All values below are estimates from a machine-learned model of what the named method would give, not calculations or measurements. Some random noise has been added.

System: an interface between NiAs (NiAs type) and Ge(001) containing substitutional indium on the Ge site (remark: an idealized interface); functional: ML-predicted DFT (r2SCAN); interfacial segregation energy (energy at the preferred interface site, taking the semiconductor interior as zero): -1.15 eV.
Estimated interface segregation energy (lowest-energy interface site minus semiconductor bulk site) for an interface between a-Si0.7Ge0.3O2 and Si(001) containing a single phosphorus atom replacing Si (remark: an idealized interface; a learned potential made the glass) (ML-predicted DFT (r2SCAN)): about -0.69 eV.
The ML-predicted DFT (r2SCAN) number for the energy of segregation (dopant at the optimal interface site minus dopant in the semiconductor) of an extra palladium atom between lattice sites at the buried interface of PdSi-covered SiGe(110) (remark: an idealized interface) is about -2.00 eV.
The best-site segregation energy for interstitial hydrogen at an interface site in the YGe/Si(110) stack (remark: an idealized interface), according to ML-predicted DFT (r2SCAN), is -2.1 eV.
Within the ML-predicted DFT (r2SCAN) approximation, the best-site segregation energy for the Mo3Si (A15)/Ge(001) heterointerface hosting substitutional gallium (remark: an idealized interface) takes the value -0.8 eV.
If ML-predicted DFT (r2SCAN) is used for interstitial vanadium at the interface of Si(001) with an overlayer of Tl (remark: an idealized interface), the resulting dopant segregation energy (best interface site relative to the semiconductor interior, negative if the interface is preferred) is -0.80 eV.
This section concerns interstitial zirconium at the boundary between Si(111) and a film of Sc2Pt (remark: an idealized interface), whose segregation energy (final minus initial energy as the dopant leaves the semiconductor interior for the best interface site) in ML-predicted DFT (r2SCAN) is -0.6 eV.
Question: For the Cu_i defect at the ZrGe (FeB type)/Ge(001) interface (remark: an idealized interface), what is the segregation energy in ML-predicted DFT (r2SCAN)? Answer: about -1.82 eV.
For a single sulfur interstitial at the interface of Si(111) with an overlayer of Zn (remark: an idealized interface), we find the ML-predicted DFT (r2SCAN) dopant segregation energy to be about -2.1 eV.
Evaluating the segregation energy (minimum dopant energy over interface sites minus its energy within the semiconductor) for the zinc-on-Ge substitution at the interface between Ag and Ge(110) (remark: an idealized interface) with ML-predicted DFT (r2SCAN) gives -0.70 eV.
The ML-predicted DFT (r2SCAN) segregation energy (dopant energy at the best interface site minus that inside the semiconductor) for zinc at a site normally held by Si at the junction of a-Zr0.9Al0.1O1.95 and Si(001) (remark: an idealized interface; a learned potential made the glass) is about -0.36 eV.
According to ML-predicted DFT (r2SCAN), the interfacial segregation energy for gallium on a host lattice site at the boundary between Si(001) and a film of Tl (remark: an idealized interface) equals about -0.9 eV.
With the ML-predicted DFT (r2SCAN) functional, the interfacial dopant segregation energy for an interface between Cd (hcp) and Si(110) containing interstitial nitrogen (remark: an idealized interface) works out to -1.5 eV.
Going by ML-predicted DFT (r2SCAN), the best-site segregation energy (interface minus semiconductor interior) for interstitial zinc at the boundary between SiGe(001) and a film of a-SrO (remark: an idealized interface; a learned potential made the glass) should be -1.21 eV.
The ML-predicted DFT (r2SCAN) functional places the solute segregation energy (energy with the dopant at its preferred interface site less that with it in the semiconductor) for the sulfur interstitial at the interface between CoSi2 (fluorite type) and Ge(111) (remark: an idealized interface) at about -1.3 eV.
For magnesium on a host lattice site at the interface that Si(110) forms with Al (remark: an idealized interface), the segregation energy per dopant atom expected from ML-predicted DFT (r2SCAN) is about -2.2 eV.
Result for an interstitial hafnium atom at the buried interface of Re-covered SiGe(001) (remark: an idealized interface), ML-predicted DFT (r2SCAN) level, minimum segregation energy (interface minus semiconductor interior, at the most favourable site): about -4.3 eV.
